Estimates, from a fitted model

# ML-estimated forbidden gap [eV]
Mn0.04Zn0.96Te | 2.29
Cu3NbS3.24Se0.76 | 2.42
Fe2MoO6 | 1.72
Ag2In2Sn0.5Ge0.5Se6 | 1.42
AgSe4Au | 0.67
Al0.1In4.9Se6 | 0.92
Ca0.95Sr0.05TiO3 | 3.33
K2AgPO4 | 3.68
Sr3Tb2(PO4)4 | 7.02
Ga1.3Cu0.7S2.65 | 1.64
Mg0.4Hg0.6Se | 1.17
GaCu0.96Ag0.04S2 (I-42d) | 2.47
Na2Li2Gd4V2O13 | 3.50
GaSe0.98Cr0.02 | 2.01
BaCo(MoO4)2 | 2.15
Cs6SbAs3W6O31 | 3.57
BaTb2CuSe4 | 1.69
K3PrSi2O7 (P63/mmc) | 5.65
Ni0.89In0.11O | 3.40
ErAgTeS | 1.70
Cu0.59Ga0.575Ge0.357Sn0.063S2 | 2.28
V0.05Mo0.95S2 (P63/mmc) | 1.77
CeV2AsO9 (Pbcm) | 2.39
Tl2Si2Se5 | 1.97
GaNb4S7.96O0.04 | 0.11
Na2CuC1.96Si0.04O6 | 2.99
C6Cl5.7F0.3 | 3.77
LiBa2Br5 | 6.37
MnZnN2O8 | 2.69
MoPbBrO3F3 | 3.31
CuSb(PSe3)2 | 1.42
Rb2CuF4 | 3.34